Mg₅Mn₂Ni₃Ge₅ [P1] | ML-DFT (PBEsol) | heat of formation -0.23 eV/atom
largely disordered AuZr in contact with a-HfO₂, with 7 interfacial O atoms per nm² | ML-DFT (r2SCAN) (remark: a learned potential made the glass; this method failed a lab check) | gate electrode EWF 3.89 eV
Ga₅Pm₃O₁₂ [Cm], temperature: 300 | ML-DFT (r2SCAN) | isotope-pure κ_ph at room temperature, averaged over directions (BTE, r2SCAN) 5.0 W m⁻¹ K⁻¹
ordered Mg₀.₈Cd₀.₂O [I4/mmm] | ML-hybrid DFT (HSE06) | estimated E_gap 3.46 eV
junction between In₀.₁₂₅Ga₀.₈₇₅As and In₀.₀₆₂₅Al₀.₅Ga₀.₄₃₇₅As₀.₈₁₂₅P₀.₁₈₇₅ on a (001) In₀.₁₂₅Ga₀.₈₇₅As substrate | ML-HSE06 + spin-orbit coupling (remark: this method failed a lab check) | valence band offset (first layer relative to the second layer) 0.33 eV
Y2Cu2O2TeSe [P4mm], Sn on Y's site, in the growth that favours it most | ML-r²SCAN with HSE06 band edges (remark: further charges may be stable) | defect formation enthalpy with the Fermi energy at midgap 0.85 eV
Pt₃In/H-terminated diamond (110) interface | ML-r²SCAN with HSE06 band edges (remark: this method failed a lab check) | n-type Schottky barrier 4.89 eV
La₂Cr₃O₁₂ [Fddd] | ML-DFT (r2SCAN) | shear modulus G 19.9 GPa
MgNiO₂ [Pmmn] | ML-r²SCAN+U | hole effective mass m_h* 2.01 m_e
Ti₃Ru in contact with a-ZrO₂ | ML-DFT (r2SCAN) (remark: a learned potential made the glass) | unrelaxed interfacial separation energy per unit area 4.18 J m-2
YPb2 on GaN(0001) | ML-r²SCAN with HSE06 band edges (remark: this method failed a lab check) | n-type Schottky barrier 1.00 eV
Cu2ZnInS4 [I-4] | ML-DFT (r2SCAN) | estimated E_gap 0.00 eV
Mo (110) on a GaN (101̄0) substrate | ML-r²SCAN+rVV10 with HSE06 band edges | n-type Schottky barrier 1.13 eV
CaIn₄O₇ [Pmn2₁] | ML-r²SCAN0 | optical permittivity ε_opt 3.47
Si₁₆Te₂₁Se₆₃ glass (at.%) | an ML model of a learned potential | density ρ 4.05 g/cm3
single-layer MoSe₂ on a NbN (100) electrode | ML-r²SCAN+rVV10 | unrelaxed separation energy per unit area 1.05 J m-2
HfNi2Si2 on GaSb(001) | ML-DFT (r2SCAN) | specific interface energy γ_i 1.16 J m-2
single-layer SnSe₂ on an Al (111) electrode | ML-r²SCAN+rVV10 with HSE06 band edges (remark: this method failed a lab check) | n-type Schottky barrier 0.43 eV
PdSi/InGaAs₂ (110) interface | ML-DFT (r2SCAN) | specific interface energy γ_i 0.66 J m-2
Sc₂Al₂ZnCdTe₈ [P1̄] | ML-r²SCAN+rVV10 | electron band mass 0.75 m_e
amorphous Sb6Se79Te15 | ML-r²SCAN+rVV10 (remark: a learned potential made the glass) | E-modulus 14.1 GPa
NbPd₃/BP (110) interface | ML-DFT (r2SCAN) | specific interface energy γ_i 1.54 J m-2
Y₃Hf in contact with a-HfO₂ | ML-DFT (r2SCAN) (remark: a learned potential made the glass) | unrelaxed interfacial separation energy per unit area 3.88 J m-2
Ta₁₅ReS₃₁ [Cm] | ML-r²SCAN+rVV10 | unscreened plasma frequency 1.30 eV